# Machine-learning estimates for possibly hypothetical materials (not simulated directly)

crystal; symmetry; functional; gap to the next-higher conduction band in the same spin channel [eV]
PbCuF6; C2/m; ML-r2SCAN+rVV10; 0.93